formula  space group  case  method  defect formation energy [eV]
La2Ni3Al  R-3m  neutral Ni vacancy, Ni-rich  ML-r2SCAN  1.03